Estimates, from a fitted model

# ML-estimated zero-frequency dielectric constant; ML-estimated linear thermal expansion coefficient [×10⁻⁶ K⁻¹]; ML-estimated band-gap energy [electron volts]; ML-estimated volume per atom [Å³ per atom]; ML-estimated electronic permittivity
Sr4YTa3V2O18: 23.1, 7.9, 3.10, 13.9, 4.0
CuTe3N13C13: 4.60, 19.0, 2.77, 17.5, 3.3
RbGdNb2O7: 47.4, 10.4, 3.59, 14.6, 4.3
NaBi(MoO4)2: 23.5, 14.5, 2.95, 13.6, 4.9
SmTiSbO6: 20.6, 6.1, 3.36, 12.8, 4.1
CrPCl6: 5.1, 25.8, 2.42, 26, 3.8
NaGaGeO4: 6.8, 9.9, 5.13, 14.0, 2.6
Zn2Ti(SiO4)2: 12.2, 5.3, 4.23, 11.7, 3.2
Ca2Zr4Cu3MoO16: 23.4, 8.3, 2.16, 11.9, 4.6
LuScO3: 24.1, 8.6, 5.90, 12.0, 4.2
NaGeBSe4: 9.3, 18.2, 2.40, 24, 5.5
Ba2Mg0.91Zn0.09WS6: 15.7, 14.7, 1.65, 24, 6.1
PbSi0.24Ti0.76O3: 103, 6.8, 3.83, 13.2, 5.4
BaRuBr4 (#109): 7.7, 22.5, 2.01, 31, 4.0
NbSb3Br14: 11.9, 30.8, 2.16, 34, 5.2
RbMg8Zn2FeO12: 10.8, 10.6, 3.57, 11.0, 3.2